Rh(001) on NaCl(001) (rock salt structure)
functional: ML-r2SCAN+rVV10
remark: this method failed a lab check
contact angle: 144 °

La(111) on GaPO4(01−12) (berlinite structure)
functional: ML-r2SCAN+rVV10
remark: this method failed a lab check
contact angle: 13 °

CuPd(110) on BeO(10−10) (wurtzite structure)
functional: ML-r2SCAN+rVV10
remark: this method failed a lab check
contact angle: 123 °

Ni2Si(101)/Nb(110) interface
functional: ML-r2SCAN+rVV10
remark: this method failed a lab check
contact angle: 33 °

Pt2Si(112)/Tl(0001) interface
functional: ML-r2SCAN+rVV10
remark: this method failed a lab check
contact angle: 0 °

NbC(001)/Cu(001) interface
functional: ML-r2SCAN+rVV10
remark: this method failed a lab check
contact angle: 79 °

Y2SiO5(001)/Co(0001) interface
functional: ML-r2SCAN+rVV10
remark: this method failed a lab check
contact angle: 124 °

B-terminated Ta2B(001)/Pb(001) interface
functional: ML-r2SCAN+rVV10
remark: this method failed a lab check
contact angle: 0 °

Nb-terminated Nb2AlC(0001)/Sr(001) interface
functional: ML-r2SCAN+rVV10
remark: this method failed a lab check
contact angle: 0 °

CuAlO2(01−12)/Bi(0001) interface
functional: ML-r2SCAN+rVV10
remark: this method failed a lab check
contact angle: 70 °

zinc blende-structured SiC(110)/TiN(001) interface
functional: ML-r2SCAN+rVV10
remark: this method failed a lab check
contact angle: 89 °

PbWO4(001)/Sb(0001) interface
functional: ML-r2SCAN+rVV10
remark: this method failed a lab check
contact angle: 92 °

Zr-terminated SrZrO3(010)/Pb(001) interface
functional: ML-r2SCAN+rVV10
remark: this method failed a lab check
contact angle: 82 °

V-terminated VB2(0001)/Rh(111) interface
functional: ML-r2SCAN+rVV10
remark: this method failed a lab check
contact angle: 0 °

LiTaO3(10−10)/Li(110) interface
functional: ML-r2SCAN+rVV10
remark: this method failed a lab check
contact angle: 0 °

LaGaO3(010)/Cu(001) interface
functional: ML-r2SCAN+rVV10
remark: this method failed a lab check
contact angle: 90 °